Surrogate-model predictions

Within ML-predicted r2SCAN+rVV10, an orthorhombic V₃B₄(001)/t-ZrO₂(100) stack (remark: this method failed a lab check: work of separation) is found to have an interface separation energy of 2.37 J m⁻².
P4/nmm NdSF(001) on P42/mnm GeO2(100) was studied in ML-predicted r2SCAN+rVV10, where its interface separation energy equals 0.39 J m⁻².
a tetragonal Sr₂TiO₄(001)/cubic perovskite SrMnO₃(100) stack was studied in ML-predicted r2SCAN+rVV10, where its interface separation energy equals 2.97 J m⁻².
a hexagonal GaN(112̄0)/orthorhombic antiperovskite Ba₃GeO(010) stack was studied in ML-predicted r2SCAN+rVV10, where its interface separation energy equals 1.13 J m⁻².
an α-GaF₃(0001)/trigonal CaMg₂Bi₂(0001) stack was studied in ML-predicted r2SCAN+rVV10, where its interface separation energy equals 2.04 J m⁻².
a L12 ThRh₃(100)/defect chalcopyrite ZnAl₂Te₄(100) stack was studied in ML-predicted r2SCAN+rVV10 (remark: this method failed a lab check: work of separation), where its interface separation energy equals 2.64 J m⁻².
Pnma YScO3(110) on R-3m AgScO2(0001) was studied in ML-predicted r2SCAN+rVV10, where its interface separation energy equals 1.56 J m⁻².
Within ML-predicted r2SCAN+rVV10, a hexagonal Hf₅Si₃(0001)/monoclinic Ni₃Sn₄(201̄) stack is found to have an interface separation energy of 3.42 J m⁻².
a rhombohedral Sb(0001)/cubic FeNi₃(111) stack was studied in ML-predicted r2SCAN+rVV10, where its interface separation energy equals 1.78 J m⁻².
Within ML-predicted r2SCAN+rVV10, P-31c Ti3O(0001) on Pm-3m ZrRu(110) is found to have an interface separation energy of 4.33 J m⁻².
a hexagonal C(0001)/cubic LaPt₂(111) stack was studied in ML-predicted r2SCAN+rVV10, where its interface separation energy equals 0.79 J m⁻².
Within ML-predicted r2SCAN+rVV10, a tetragonal SnO₂(101)/rhombohedral RbHoS₂(101̄4) stack is found to have an interface separation energy of 0.89 J m⁻².
Within ML-predicted r2SCAN+rVV10, a hexagonal Nb₃Se₄(101̄0)/monoclinic LaNbO₄(110) stack (remark: this method failed a lab check: work of separation) is found to have an interface separation energy of 1.25 J m⁻².
a cubic Mo₃Si(110)/hexagonal Nb₃S₄(101̄0) stack was studied in ML-predicted r2SCAN+rVV10, where its interface separation energy equals 2.58 J m⁻².
K(110)/MoN(0001) was studied in ML-predicted r2SCAN+rVV10 (remark: this method has passed no lab check, and failed one on pairs that react), where its work of interfacial separation per unit area equals 1.56 J m⁻².
Within ML-predicted r2SCAN+rVV10, Ir(111) on C-ended WC(0001) (tungsten carbide structure) (remark: this method has passed no lab check, and failed one on pairs that react) is found to have a work of interfacial separation per unit area of 5.6 J m⁻².